Machine-learning estimates, not calculations

| Formula | System | Theory | Complex binding energy (energy cost of separating the pair) for Be_Al⁻¹ + Li_Al⁰ ⇌ (Be_Al–Li_Al)⁻¹ [eV] |
|---|---|---|---|
| alpha-Al₂O₃ | Be_Al–Li_Al complex | estimated HSE | 0.8 |